Learned estimates of DFT results for materials that may not exist (not simulated directly).

Q: What does ML-r2SCAN+rVV10 give for P4/mmm MnIr(112) on Pnma YFeO3(110)?
A: The interface dipole is 0.26 eV.

Task: estimate the ML-r2SCAN+rVV10 result for tetragonal SnO(001) covered by tetragonal GeO$_2$(100).
Answer: interface dipole 1.49 eV

Task: estimate the ML-r2SCAN+rVV10 result for rhombohedral SbI$_3$(0001) covered by cubic NaF(100).
Answer: interface dipole -0.08 eV

Task: estimate the ML-r2SCAN+rVV10 result for cubic Si(111) covered by tetragonal ZnGa$_2$S$_4$(100).
Answer: interface dipole 1.03 eV

Q: What does ML-r2SCAN+rVV10 give for tetragonal ZnGa$_2$Se$_4$(100) covered by fcc Ni(111)?
A: The interface dipole is -0.70 eV.

Q: What does ML-r2SCAN+rVV10 give for P-6m2 WN(10-10) on I-42d CuInS2(110)?
A: The interface dipole is 0.16 eV.

Q: What does ML-r2SCAN+rVV10 give for monoclinic ScTaO$_4$(110) covered by hexagonal Ta$_2$AlC(0001)?
A: The interface dipole is 1.58 eV.

Q: What does ML-r2SCAN+rVV10 give for α-Mg$_3$Sb$_2$(10$\bar{1}$1) covered by orthorhombic Au$_2$O$_3$(110)?
A: The interface dipole is 2.28 eV.

Task: estimate the ML-r2SCAN+rVV10 result for orthorhombic Gd$_3$NbO$_7$(100) covered by monoclinic Ga$_2$Se$_3$(010).
Answer: interface dipole 2.86 eV

Task: estimate the ML-r2SCAN+rVV10 result for trigonal La$_2$O$_3$(0001) covered by cubic Si(100).
Answer: interface dipole 2.11 eV

Task: estimate the ML-r2SCAN+rVV10 result for cation-ordered rock-salt Li$_3$NbO$_4$(110) covered by cubic GaP(100).
Answer: interface dipole 1.54 eV

Q: What does ML-r2SCAN+rVV10 give for P63/mmc NbSe2(0001) on R-3m ScAlCO(01-12)?
A: The interface dipole is 2.44 eV.